Surrogate-model predictions

According to estimated hybrid DFT (HSE06), the Cl–Hf complex (Clᵢ–Hf_La) in hexagonal lanthanum(III) oxide (P3̄m1) has a binding energy (positive if they attract) (Fermi level at the conduction band's bottom) of 0.6 eV.